Surrogate-model predictions

{"compound": "I4/mmm Gd2BiO2(103) on I4/mcm Hf2Ge(101)", "method": "ML-estimated r²SCAN+rVV10", "interface separation energy [J m⁻²]": 2}
{"compound": "Fm-3m YH2(111) on Fm-3m LiBr(100)", "method": "ML-estimated r²SCAN+rVV10", "remark": "this method failed a lab check: work of separation", "interface separation energy [J m⁻²]": 0.4}
{"compound": "P6_3/mcm Zr5Ge3 (10-10)/Pn-3m Ag2O (110) interface", "method": "ML-estimated r²SCAN+rVV10", "remark": "this method failed a lab check: work of separation", "interface separation energy [J m⁻²]": 5.9}
{"compound": "I-42m Cu2HgSiTe4(110) on F-43m NbFeSb(110)", "method": "ML-estimated r²SCAN+rVV10", "interface separation energy [J m⁻²]": 1.9}
{"compound": "Fd-3m MgAl2O4(100) on Pm-3m CsPbCl3(100)", "method": "ML-estimated r²SCAN+rVV10", "interface separation energy [J m⁻²]": 0.9}
{"compound": "P42/n Hf3Ge(110) on I41/amd HfSiO4(101)", "method": "ML-estimated r²SCAN+rVV10", "remark": "this method failed a lab check: work of separation", "interface separation energy [J m⁻²]": 2.3}
{"compound": "I4/mmm TiAl3 (112)/I4_1/amd Zr9S2 (101) interface", "method": "ML-estimated r²SCAN+rVV10", "interface separation energy [J m⁻²]": 2.8}
{"compound": "Ce(111) on WB(112) (α-MoB structure)", "method": "ML-estimated r²SCAN+rVV10", "remark": "this method has passed no lab check, and failed one on pairs that react", "work of interfacial separation per unit area [J m⁻²]": 3.5}
{"compound": "P63/mmc Ti3Al(10-10) on Pnnm CaBr2(100)", "method": "ML-estimated r²SCAN+rVV10", "remark": "this method failed a lab check: work of separation", "interface separation energy [J m⁻²]": 0.8}
{"compound": "P21/c Sr2B2O5(100) on F-43m AlP(110)", "method": "ML-estimated r²SCAN+rVV10", "interface separation energy [J m⁻²]": 0.8}
{"compound": "rutile-structured IrO2 (110)/Li (110) interface", "method": "ML-estimated r²SCAN+rVV10", "remark": "this method has passed no lab check, and failed one on pairs that react", "work of interfacial separation per unit area [J m⁻²]": 3.5}
{"compound": "Hf(0001) on GeO2(100) (rutile structure)", "method": "ML-estimated r²SCAN+rVV10", "remark": "this method failed a lab check: a work of adhesion's change between two substrates", "work of interfacial separation per unit area [J m⁻²]": 5.8}
{"compound": "P63/mcm Zr5Al3C(10-11) on Pnnm InS(010)", "method": "ML-estimated r²SCAN+rVV10", "remark": "this method failed a lab check: work of separation", "interface separation energy [J m⁻²]": 2.6}
{"compound": "P4132 Nb3Al2C(100) on I4/mmm Mn2Au(001)", "method": "ML-estimated r²SCAN+rVV10", "interface separation energy [J m⁻²]": 3.7}
{"compound": "Pnma PtSi (100)/P-62m TaN (11-20) interface", "method": "ML-estimated r²SCAN+rVV10", "interface separation energy [J m⁻²]": 2}
{"compound": "Fm-3m AcH2 (111)/C2/m Ni3Sn4 (100) interface", "method": "ML-estimated r²SCAN+rVV10", "interface separation energy [J m⁻²]": 2}
{"compound": "Pm-3m CsAu (100)/R-3m LiRhO2 (10-14) interface", "method": "ML-estimated r²SCAN+rVV10", "interface separation energy [J m⁻²]": 0.8}
{"compound": "P4/mmm TiAl (101)/P312 SrGeTeO6 (0001) interface", "method": "ML-estimated r²SCAN+rVV10", "remark": "this method failed a lab check: work of separation", "interface separation energy [J m⁻²]": 0.5}
{"compound": "I-42d AgInS2 (110)/Fm-3m CrN (100) interface", "method": "ML-estimated r²SCAN+rVV10", "interface separation energy [J m⁻²]": 0.9}
{"compound": "Pm-3m NdCd (100)/P6_3mc PbI2 (0001) interface", "method": "ML-estimated r²SCAN+rVV10", "remark": "this method failed a lab check: work of separation", "interface separation energy [J m⁻²]": 1.1}
{"compound": "Pnma Sr3SiO (010)/C2/c BiVO4 (010) interface", "method": "ML-estimated r²SCAN+rVV10", "interface separation energy [J m⁻²]": 1.5}
{"compound": "Cmcm ScGe(010) on Pm-3n V3Sb(110)", "method": "ML-estimated r²SCAN+rVV10", "interface separation energy [J m⁻²]": 3.4}
{"compound": "I4/mmm Mn2Au(001) on Pm-3m TmIn3(100)", "method": "ML-estimated r²SCAN+rVV10", "interface separation energy [J m⁻²]": 2.7}
{"compound": "molybdenum disilicide-structured WSi2 (110)/K (110) interface", "method": "ML-estimated r²SCAN+rVV10", "remark": "this method has passed no lab check, and failed one on pairs that react", "work of interfacial separation per unit area [J m⁻²]": 1}
{"compound": "P4/mmm FePt (101)/Fm-3m ErAs (100) interface", "method": "ML-estimated r²SCAN+rVV10", "interface separation energy [J m⁻²]": 2.2}
{"compound": "Pm-3m TmIn3 (100)/Im-3m V (100) interface", "method": "ML-estimated r²SCAN+rVV10", "interface separation energy [J m⁻²]": 3.2}
{"compound": "P-4m2 AlGaAs2 (001) [zincblende (100)]/Fd-3m Si (110) interface", "method": "ML-estimated r²SCAN+rVV10", "interface separation energy [J m⁻²]": 1.7}
{"compound": "N-terminated TaN (11−21) (ε-TaN type)/CuPd (110) interface", "method": "ML-estimated r²SCAN+rVV10", "remark": "this method has passed no lab check, and failed one on pairs that react", "work of interfacial separation per unit area [J m⁻²]": 2.8}
{"compound": "Fm-3m TiC (100)/R-3m RbLaS2 (10-14) interface", "method": "ML-estimated r²SCAN+rVV10", "remark": "this method failed a lab check: work of separation", "interface separation energy [J m⁻²]": 0.6}
{"compound": "P6/mmm ZrB2(11-20) on Pm-3m BaMoO3(100)", "method": "ML-estimated r²SCAN+rVV10", "interface separation energy [J m⁻²]": 2.8}
{"compound": "Fm-3m PbTe (100)/Pbcn BiVO4 (010) interface", "method": "ML-estimated r²SCAN+rVV10", "interface separation energy [J m⁻²]": 0.4}
{"compound": "Fm-3m PrN (100)/I-42m Zr3GeO8 (001) interface", "method": "ML-estimated r²SCAN+rVV10", "interface separation energy [J m⁻²]": 1.6}